# Properties predicted by machine learning

According to ML-r²SCAN+rVV10, Mg4AlCd3AgTe6S3 (Cm) has a predicted rate of change of the minimum vertical gap with the natural logarithm of volume of -2.6 eV.
According to ML-r²SCAN, CsBaSb (Pnma) has a predicted rate of change of the minimum vertical gap with the natural logarithm of volume of 0.2 eV.
At the ML-r²SCAN level, monoclinic LaH(CN$_2$) (P2$_1$/m) shows a predicted rate of change of the minimum vertical gap with the natural logarithm of volume of -0.3 eV.
At the ML-r²SCAN level, SmBi3O6 (Pa-3) (remark: 4f levels left out) shows a predicted rate of change of the minimum vertical gap with the natural logarithm of volume of 0.8 eV.
According to ML-r²SCAN, monoclinic MgCr$_2$Se$_3$S (Cm) has a predicted rate of change of the minimum vertical gap with the natural logarithm of volume of -0.5 eV.
According to ML-r²SCAN+U, tetragonal Ba$_2$TiWO$_6$ (I4/mmm) has a predicted rate of change of the minimum vertical gap with the natural logarithm of volume of 2.5 eV.
At the ML-r²SCAN+U level, LaCrO₄ (lanthanum chromate(V)) (Cmcm) shows a predicted rate of change of the minimum vertical gap with the natural logarithm of volume of 0.0 eV.
According to ML-r²SCAN+U, triclinic GaCrF$_6$ (P-1) has a predicted rate of change of the minimum vertical gap with the natural logarithm of volume of -2.1 eV.
At the ML-r²SCAN+U level, TaTeO5 (C2/c) shows a predicted rate of change of the minimum vertical gap with the natural logarithm of volume of -3.4 eV.
At the ML-r²SCAN level, tetragonal Ac$_2$MnO$_2$Se$_2$ (P-4m2) shows a predicted rate of change of the minimum vertical gap with the natural logarithm of volume of 1.3 eV.
At the ML-r²SCAN+rVV10 level, orthorhombic NbC$_2$H$_6$SeCl$_5$ (Cmc2$_1$) shows a predicted rate of change of the minimum vertical gap with the natural logarithm of volume of 0.8 eV.
According to ML-r²SCAN, InRuO4 (P21/c) has a predicted rate of change of the minimum vertical gap with the natural logarithm of volume of 0.9 eV.
According to ML-r²SCAN, orthorhombic Ca$_6$TiO$_8$ (Ibam) has a predicted rate of change of the minimum vertical gap with the natural logarithm of volume of -1.1 eV.
According to ML-r²SCAN, monoclinic BaMg$_3$B$_6$SeO$_{12}$ (P2$_1$/c) has a predicted rate of change of the minimum vertical gap with the natural logarithm of volume of -5.8 eV.
According to ML-r²SCAN+rVV10, C4H12Te3FeN2O4S (P-1) has a predicted rate of change of the minimum vertical gap with the natural logarithm of volume of 0.5 eV.
At the ML-r²SCAN+rVV10 level, C8H24Ge4YN2S10 (I-4) shows a predicted rate of change of the minimum vertical gap with the natural logarithm of volume of -0.2 eV.